ML estimates for possibly hypothetical materials (not calculations):

BL InSnSe3 | ML-r2SCAN+rVV10 (remark: this method failed a lab check) | ideal work of separation: 0.296 J m⁻²